Task: estimate the ML-r²SCAN+rVV10 result for Al$_{2}$CaTe$_{4}$ (space group P2/m) (remark: without LO-TO splitting).
Answer: ω$_{max}$(Γ) 369 1/cm

Q: What does ML-DFT (r2SCAN) give for Sr$_{3}$Na$_{5}$Ba$_{3}$K$_{5}$O$_{6}$ (space group R3m)?
A: The E$_{form}$ is -1.46 eV per atom.

Task: estimate the ML-hybrid DFT (HSE06) result for La$_{3}$AsN (space group C2/m).
Answer: predicted VBM–CBM gap 0.00 eV

Q: What does ML-hybrid DFT (HSE06) give for the $\mathrm{Fe_{Ba}}$ defect in Ba$_{2}$SeO$_{5}$ (space group I4mm) (remark: further charges may be stable)?
A: The charge-state transition level (0/1−) referenced to the VBM is 3.35 eV.

Task: estimate the ML-hybrid DFT (HSE06) result for Zn$_{2}$K$_{2}$Si$_{8}$O$_{19}$(20-1) surface (space group C2) (from the bulk band edges).
Answer: E$_{vac}$ − E$_{VBM}$ 8.35 eV

Q: What does ML-r²SCAN+rVV10 with HSE06 band edges give for the $\mathrm{Al_{Zr}}$ defect in ZrS$_{2}$O$_{8}$ (space group C2/m) (growth conditions most conducive to defect formation) (remark: further charges may be stable)?
A: The energy of defect formation with the Fermi level at the gap centre is 0.60 eV.

Q: What does ML-DFT (r2SCAN) give for Ru2Be2Ga (space group I4/mmm)?
A: The unscreened plasma frequency is 6.14 eV.

Q: What does ML-DFT (r2SCAN) give for Pt$_{2}$YB$_{2}$(001) surface (space group Fddd)?
A: The work function is 3.84 eV.

Task: estimate the ML-hybrid DFT (HSE06) result for NiCu$_{2}$O$_{3}$ (space group C2/c).
Answer: predicted VBM–CBM gap 2.83 eV

Task: estimate the ML-DFT (r2SCAN) result for the interchange of one Ni atom and one Ti atom in Ni$_{3}$Ti (space group I4/mmm) (charge: 0).
Answer: antisite pair formation energy (nearby sites) 2.00 eV

Task: estimate the ML-HSE06 + SOC result for In0.3125Al0.6875As0.3125Sb0.6875/AlSb on GaAs(001) (remark: this method failed a lab check).
Answer: ΔE$_{v}$ (first layer relative to the second layer) 0.00 eV

Task: estimate the ML-DFT (r2SCAN) result for Na2GaBO4 (space group I-4).
Answer: E$_{form}$ -2.21 eV per atom